| compound | method | remark | result |
|---|---|---|---|
| melt-quenched amorphous Si–S (35 at.% Si and 65 at.% S) | ML-HSE06 hybrid DFT | a learned potential made the glass | predicted electronic gap not counting tail states 3.77 eV |
| amorphous Si57Y37Ta6 oxide | ML-HSE06 hybrid DFT | a learned potential made the glass | predicted electronic band gap taking tail states into account 5.57 eV |
| melt-quenched amorphous Ge–Si–Sb–Se–S (11 at.% Ge, 20 at.% Si, 13 at.% Sb, 43 at.% Se and 13 at.% S) | ML-r²SCAN+D3 | a learned potential made the glass | predicted electronic gap not counting tail states 1.79 eV |
| melt-quenched amorphous SiYMgOx (Si:Y:Mg = 75:16:9) | ML-HSE06 hybrid DFT | a learned potential made the glass | predicted electronic band gap taking tail states into account 5.84 eV |
| melt-quenched amorphous Si-Sr-Ta-O-N (cation ratio Si:Sr:Ta = 47:43:10, N/(N+O) = 0.11) | ML-r2SCAN meta-GGA | a learned potential made the glass | predicted electronic band gap taking tail states into account 3.59 eV |
| amorphous Sb77Ti23 oxynitride with 35% N | ML-r2SCAN meta-GGA | a learned potential made the glass | predicted electronic band gap taking tail states into account 1.87 eV |
| melt-quenched amorphous SiScTiOx (Si:Sc:Ti = 94:3:3) | ML-HSE06 hybrid DFT | a learned potential made the glass | predicted electronic band gap taking tail states into account 5.71 eV |
| melt-quenched amorphous SiSrLaOx (Si:Sr:La = 44:30:26) | ML-HSE06 hybrid DFT | a learned potential made the glass | predicted electronic band gap taking tail states into account 5.44 eV |
| amorphous Ge11Sn10Sb15Se37S27 | ML-r²SCAN+D3 | a learned potential made the glass | predicted electronic gap not counting tail states 1.74 eV |
| melt-quenched amorphous Si-Al-Nb-O-N (cation ratio Si:Al:Nb = 62:22:16, N/(N+O) = 0.2) | ML-HSE06 hybrid DFT | a learned potential made the glass | predicted electronic band gap taking tail states into account 3.44 eV |
| amorphous Ga19Si8Sb10Se30S33 | ML-HSE06 hybrid DFT | a learned potential made the glass | predicted electronic gap not counting tail states 2.46 eV |
| melt-quenched amorphous Ga–As–Se (9 at.% Ga, 54 at.% As and 37 at.% Se) | ML-r²SCAN+D3 | a learned potential made the glass | predicted electronic gap not counting tail states 1.45 eV |